# Learned estimates of DFT results (not simulated directly)

ML-r2SCAN with HSE06 band edges predicts that N_Ge in wurtzite-derived cadmium germanium nitride (remark: further charges may be stable) has a transition level ε(−/0) measured from the VBM of 2.3 eV.
ML-HSE06 predicts that Fe on Zn's site in Zn3Te2Se (space group Cc) (remark: further charges may be stable) has a transition level ε(−/0) measured from the VBM of 1.8 eV.
ML-HSE06 gives Ga on Ge's site in ZnGeP2 (space group I-42d) (remark: further charges may be stable) a transition level ε(−/0) measured from the VBM of 0.0 eV.
ML-r2SCAN+rVV10 with HSE06 band edges gives Ge_i in Ge7Te2Se6S6 (space group P-1) (remark: further charges may be stable) a transition level ε(−/0) measured from the VBM of 1.6 eV.
ML-r2SCAN with HSE06 band edges gives Fe_Zn in BaZn2P2 (space group Pnma) (remark: further charges may be stable) a transition level ε(−/0) measured from the VBM of 0.8 eV.
ML-r2SCAN with HSE06 band edges gives Y_Zn in MgZn7O8 (space group Cm) (remark: further charges may be stable) a transition level ε(−/0) measured from the VBM of 3.3 eV.
ML-r2SCAN with HSE06 band edges predicts that Mn on Ta's site in Ta2Ni3S8 (space group Pbam) (remark: further charges may be stable) has a transition level ε(−/0) measured from the VBM of 0.8 eV.
ML-HSE06 predicts that Sb_F in SrZnSbF (space group P4/nmm) (remark: further charges may be stable) has a transition level ε(−/0) measured from the VBM of 0.7 eV.
ML-DD-RSH-CAM gives Ce on Ca's site in CaGe2F6 (space group C2/c) (remark: further charges may be stable) a transition level ε(−/0) measured from the VBM of 6.1 eV.
ML-r2SCAN with HSE06 band edges predicts that N_Se in Cu2TiSe3 (space group C2/m) (remark: further charges may be stable) has a transition level ε(−/0) measured from the VBM of 0.0 eV.
ML-r2SCAN+rVV10 with HSE06 band edges predicts that V_Cs in CsDyS4 (space group P4/nbm) (remark: further charges may be stable; 4f levels left out) has a transition level ε(−/0) measured from the VBM of 0.1 eV.
ML-DD-RSH-CAM gives interstitial H in Sr6Pd5O15 (space group C2) (remark: further charges may be stable) a transition level ε(−/0) measured from the VBM of 2.6 eV.
ML-HSE06 gives O vacancy in BeRe2BiO10 (space group P1) (remark: further charges may be stable) a transition level ε(−/0) measured from the VBM of 2.5 eV.
ML-HSE06 predicts that V_O in holmium orthoniobate (space group C2/c) (remark: further charges may be stable; 4f levels left out) has a transition level ε(−/0) measured from the VBM of 4.7 eV.
ML-HSE06 gives Li_Sr in Sr5Sn2P6 (space group Pbam) (remark: further charges may be stable) a transition level ε(−/0) measured from the VBM of 0.1 eV.
ML-r2SCAN with HSE06 band edges predicts that Li_Hg in Ag2HgSnS4 (space group I-42m) (remark: further charges may be stable) has a transition level ε(−/0) measured from the VBM of 0.0 eV.
ML-HSE06 gives H_i in CaGa2As2 (space group R-3m) (remark: further charges may be stable) a transition level ε(−/0) measured from the VBM of 0.0 eV.
ML-HSE06 gives Li_Ba in tribarium tungstate (space group R-3) (remark: further charges may be stable) a transition level ε(−/0) measured from the VBM of 1.1 eV.
ML-HSE06 gives O_Bi in Ba2MgBi2 (space group Cmc2_1) (remark: further charges may be stable) a transition level ε(−/0) measured from the VBM of 1.0 eV.
ML-HSE06 predicts that N_Se in TlTaW2Se6 (space group P-62m) (remark: further charges may be stable) has a transition level ε(−/0) measured from the VBM of 0.2 eV.
ML-HSE06 gives K_Ba in BaCu6Ge2S8 (space group Pbcm) (remark: further charges may be stable) a transition level ε(−/0) measured from the VBM of 0.1 eV.
ML-HSE06 gives Ni_Lu in lutetium vanadate (space group I4_1/amd) (remark: further charges may be stable) a transition level ε(−/0) measured from the VBM of 0.9 eV.
ML-r2SCAN with HSE06 band edges gives Co_Zr in Ag2Zr(SeO3)2F2 (space group Cmce) (remark: further charges may be stable) a transition level ε(−/0) measured from the VBM of 0.9 eV.
ML-r2SCAN+rVV10 with HSE06 band edges predicts that C_As in cadmium diarsenide (space group I4_122) (remark: further charges may be stable) has a transition level ε(−/0) measured from the VBM of 0.2 eV.
ML-r2SCAN with HSE06 band edges predicts that N on O's site in Al2SiO5 (space group Pnma) (remark: further charges may be stable) has a transition level ε(−/0) measured from the VBM of 3.0 eV.
ML-r2SCAN+rVV10 with HSE06 band edges gives Hf_Si in SiSeS (space group P2_1/c) (remark: further charges may be stable) a transition level ε(−/0) measured from the VBM of 3.2 eV.
ML-HSE06 predicts that V_Pu in Na2MgPuS4 (space group P2/m) (remark: further charges may be stable) has a transition level ε(−/0) measured from the VBM of 1.0 eV.
ML-HSE06 gives V_Be in Mg3BeSe4 (space group I-4) (remark: further charges may be stable) a transition level ε(−/0) measured from the VBM of 1.3 eV.
ML-r2SCAN with HSE06 band edges gives N_O in alpha-hexaboron monoxide (remark: further charges may be stable) a transition level ε(−/0) measured from the VBM of 1.4 eV.
ML-r2SCAN with HSE06 band edges predicts that Nb_Mo in CaMo2O4 (space group P4_2/n) (remark: further charges may be stable) has a transition level ε(−/0) measured from the VBM of 1.7 eV.
ML-r2SCAN with HSE06 band edges gives C_P in manganese tetraphosphide (space group P-1) (remark: further charges may be stable) a transition level ε(−/0) measured from the VBM of 0.5 eV.